Formula & Symmetry & Functional & Remark & Result \\
\hline
cubic cadmium selenide (110)/tetragonal tin dioxide (100) junction & - & ML-r2SCAN+rVV10 with HSE06 band edges & - & valence band offset (CdSe relative to SnO2) 2.24 eV \\
LaCuAl3 & I4mm & ML-DFT-PBEsol & - & G-modulus 56 GPa \\
Ca0.5Pb0.5SnO3/lead metastannate heterojunction, pseudomorphic on SrSnO3(001) & - & an ML model of a dielectric-dependent hybrid + SOC & this method failed a lab check & conduction band offset (PbSnO3 relative to Ca0.5Pb0.5SnO3) -0.30 eV \\
amorphous Hf38Ni29B16La17 oxide & - & ML-r2SCAN+rVV10 & a learned potential made the glass & E 105 GPa \\